Surrogate-model predictions

diamond cubic Si in Fd-3m, 1NN complex of interstitial Fe with C at an interstitial site
functional: surrogate HSE06
remark: shallow levels aren't counted
+1/0 thermodynamic level below the CBM: 0.81 eV

wurtzite GaN, single Cr interstitial paired with one Na atom in place of a host Ga atom at nearest-neighbour distance
functional: ML-HSE06
remark: shallow levels aren't counted
+1/0 level below the conduction band minimum: 1.86 eV

bixbyite In2O3, substitutional Cd on the In site directly beside substitutional Y on the In site
functional: ML-estimated HSE06
remark: shallow levels aren't counted
+1/0 thermodynamic level below the CBM: 2.15 eV

rock-salt MgO, nearest-neighbour configuration of Ti on the Mg sublattice and the C_Mg substitutional defect
functional: ML-predicted HSE06
remark: shallow levels aren't counted
depth of the +4/+3 level below the CBM: 4.1 eV

c-BN, complex of a C atom occupying a N site and Ti on the B site
functional: ML-HSE06
remark: shallow levels aren't counted
0/-1 thermodynamic level below the CBM: 0.73 eV

alpha-Al2O3, beryllium in place of one aluminum atom paired with fluorine replacing an oxygen atom
functional: estimated HSE06
remark: shallow levels aren't counted
transition level below conduction band (+2/+1): 7.72 eV

α-quartz SiO2, Ba_Si-Fe_Si pair
functional: estimated HSE06
remark: shallow levels aren't counted
charge transition level (-2/-3) below the conduction band minimum: 2.83 eV

4H-SiC in P63mc, B_C-Fe_i pair
functional: ML-estimated HSE06
remark: shallow levels aren't counted
charge transition level (+2/+1) below the conduction band minimum: 2.73 eV

fluorite CaF2, nearest-neighbour configuration of the S-on-F substitution and an extra F atom between lattice sites
functional: estimated HSE06
remark: shallow levels aren't counted
ε(+2/0) measured down from the conduction band edge: 6.27 eV

β-Ga2O3 in C2/m, vacancy of Ga next to interstitial K
functional: surrogate HSE06
remark: shallow levels aren't counted
ε(+1/0) measured down from the conduction band edge: 2.98 eV

wurtzite ZnO in P63mc, complex of Sn in place of one Zn atom and interstitial Ni
functional: ML-predicted HSE06
remark: shallow levels aren't counted
energy of the +2/+1 transition below the conduction band bottom: 0.35 eV

rhombohedral LaAlO3, nickel atom at an interstitial site beside substitutional lutetium on the aluminum sublattice
functional: ML-predicted HSE06
remark: shallow levels aren't counted
+4/+3 transition level relative to the CBM (downward): 4.74 eV

β-Si3N4, Ga on N's site next to O on N's site
functional: surrogate HSE06
remark: shallow levels aren't counted
CBM-referenced depth of ε(+3/+2): 5.42 eV